Rough figures, taken from calculations and perturbed at random

| formula | space group | case | theory | result |
|---|---|---|---|---|
| zinc-blende SiGe | F-43m | As_Si-Sb_Si complex, an ordered alloy | approximate HSE06 | transition level above valence band (+2/+1) 0.31 eV |
| α-quartz SiO2 | P3221 | nearest-neighbor pair of Zr at a Si site and Sn on the Si site | approximate HSE06 | location of ε(+1/0) above the valence band edge 0.63 eV |